Crystal  Functional  Remark  Ideal work of separation [J m-2]
Fm-3m KF(100) on P63/mmc Tl(10-10)  ML-r²SCAN+rVV10  this method failed a lab check  0.31
SnNb$_2$O$_6$(100)/KGa$_3$(110) interface  ML-r²SCAN+rVV10  this method failed a lab check  0.80